Output of a DFT surrogate (not simulated directly).

When a Pb4SnS5(10-14) slab [R-3m] (from the bulk band edges) is calculated with ML-r2SCAN, the ionization energy is 4.01 eV. We ran ML-r2SCAN on an Al2WO6(110) slab [P42/mnm] (from the bulk band edges) and found that its ionization energy is 7.99 eV. When the (10-10) surface of Ho3CuGeO7 [P-6m2] (from the bulk band edges) is calculated with ML-HSE06 (remark: 4f levels left out), the ionization energy is 5.90 eV. When a Hf2Zr2Sn3O14(100) slab [P42nm] (from the bulk band edges) is calculated with ML-HSE06, the ionization energy is 8.76 eV. When a Sc3In5S12(101) slab [P21/m] (from the bulk band edges) is calculated with ML-r2SCAN, the ionization energy is 6.24 eV. We ran ML-HSE06 on a Mg3W2H18(01-11) slab [P-3] (from the bulk band edges) and found that its ionization energy is 7.42 eV. We ran ML-r2SCAN on the (0001) surface of Sr5Ta4O15 [P-3c1] (from the bulk band edges) and found that its ionization energy is 5.52 eV. We ran ML-r2SCAN on a CaH2(110) slab [P42/mnm] (from the bulk band edges) and found that its ionization energy is 5.45 eV. When a Be2AlO2N(10-10) slab [P3m1] (from the bulk band edges) is calculated with ML-r2SCAN, the ionization energy is 6.25 eV. We ran ML-r2SCAN+U on a NiSc2O4(10-10) slab [P63cm] (from the bulk band edges) and found that its ionization energy is 5.27 eV. We ran ML-HSE06 on a Sr2HfO4(001) slab [Cmce] (from the bulk band edges) and found that its ionization energy is 6.55 eV. When a Cu2ZrBr8(011) slab [I222] (from the bulk band edges) is calculated with ML-HSE06, the ionization energy is 7.77 eV.